Estimates for ideal, clean interfaces

| formula | method | remark | work of separation W_sep [J/m2] |
|---|---|---|---|
| Pb(001) on MgCO3(10−14) (calcite structure) | ML-estimated r²SCAN+rVV10 | this method failed a lab check: a work of adhesion's change between two substrates | 0.3 |
| Fm-3m Ir(111) on P63/mmc MnAs(10-10) | ML-estimated r²SCAN+rVV10 | - | 3 |
| K(110) grown on LaPd3(110) | ML-estimated r²SCAN+rVV10 | - | 1.3 |
| SrMg(110) grown on Nb2Se(001) | ML-estimated r²SCAN+rVV10 | - | 1.3 |
| AlN(10-10) grown on Tl2PtCl6(100) | ML-estimated r²SCAN+rVV10 | - | 0.5 |
| NbIr3(100) grown on In(101) | ML-estimated r²SCAN+rVV10 | - | 3.8 |
| ZnP2(001) grown on BaWO4(001) | ML-estimated r²SCAN+rVV10 | - | 0.5 |
| Fm-3m Pt(111) on Fm-3m SrSe(100) | ML-estimated r²SCAN+rVV10 | this method failed a lab check: work of separation | 1.3 |
| Pnnm NiSb2(101) on P213 CoSi(100) | ML-estimated r²SCAN+rVV10 | - | 2 |
| Im-3m Li(111) on Pnma PdSi(101) | ML-estimated r²SCAN+rVV10 | - | 2.3 |
| TaNi2(110) grown on B(10-11) | ML-estimated r²SCAN+rVV10 | this method failed a lab check: work of separation | 4.8 |
| Pm-3m VRh3(110) on P2/c ScNbO4(110) | ML-estimated r²SCAN+rVV10 | this method failed a lab check: work of separation | 2 |
| Y3Ge4(001) grown on FePt(100) | ML-estimated r²SCAN+rVV10 | - | 3.6 |
| I4/mmm Pa(101) on Imm2 Cu2SnTe3(101) | ML-estimated r²SCAN+rVV10 | - | 2.5 |
| Ag(100) grown on NbPd3(112) | ML-estimated r²SCAN+rVV10 | - | 2.8 |
| ThTe(110) grown on Zr5Si3(10-10) | ML-estimated r²SCAN+rVV10 | - | 2.6 |
| ZrPtGe(001) grown on Pt2Si(101) | ML-estimated r²SCAN+rVV10 | - | 3.4 |
| P6/mmm SrPd5(10-10) on Pnma Cr3C2(001) | ML-estimated r²SCAN+rVV10 | - | 4 |
| ZrSi2(001) grown on AgYTe2(100) | ML-estimated r²SCAN+rVV10 | this method failed a lab check: work of separation | 1 |
| WC(10-10) grown on Ta3Al2C(100) | ML-estimated r²SCAN+rVV10 | - | 4.2 |
| Al(110) grown on Fe4N(110) | ML-estimated r²SCAN+rVV10 | - | 4.6 |
| TiRu(100) grown on BiTi8O7(010) | ML-estimated r²SCAN+rVV10 | - | 3.6 |
| NdTe(100) grown on ThSe2(001) | ML-estimated r²SCAN+rVV10 | this method failed a lab check: work of separation | 0.9 |
| Pnma Sr2Si(100) on Fm-3m TbN(100) | ML-estimated r²SCAN+rVV10 | - | 0.8 |
| perovskite CaSnO3(001) grown on Si(100) | ML-estimated r²SCAN+rVV10 | - | 2.4 |
| NdSe(100) grown on TiSi2(010) [Fddd] | ML-estimated r²SCAN+rVV10 | - | 1.6 |
| LiTl(100) grown on ZrB12(100) | ML-estimated r²SCAN+rVV10 | - | 2.4 |
| film of Rh(111) on Al-terminated LiAlO2(101) (γ-LiAlO2 type) | ML-estimated r²SCAN+rVV10 | this method failed a lab check: a work of adhesion's change between two substrates | 1.6 |
| NiMnSb(110) grown on TiPtGe(110) | ML-estimated r²SCAN+rVV10 | this method failed a lab check: work of separation | 3.5 |
| RuB2(110) grown on AgI(110) | ML-estimated r²SCAN+rVV10 | this method failed a lab check: work of separation | 1 |
| film of La(111) on BaO-terminated BaSnO3(001) (cubic perovskite type) | ML-estimated r²SCAN+rVV10 | this method failed a lab check: a work of adhesion's change between two substrates | 1.2 |
| Cr(110) grown on RuSb2(010) | ML-estimated r²SCAN+rVV10 | this method failed a lab check: work of separation | 2.6 |